Learned estimates of DFT results for possibly hypothetical materials (not simulated directly):

When hexagonal Ir2Hf2C(10-13) [P6_3/mmc] is calculated with ML-r2SCAN meta-GGA, the work function is 4.02 eV. We ran ML-r2SCAN+rVV10 on monoclinic CoCuSe4(10-2) [P2/m] and found that its surface energy is 0.55 J/m2. When P6/mmm YCo5(10-10) on F-43m GaP(110) is calculated with ML-r2SCAN+rVV10 (remark: this method failed a lab check), the work of separation is 2.58 J/m². When the interface of AlxGa1−xAs (x = 0.9375) with GaAs1−xPx (x = 0.75), pseudomorphic on In0.35Ga0.65As(001) is calculated with ML-HSE06+SOC (remark: this method failed a lab check), the hole barrier from the first layer into the second is -0.39 eV.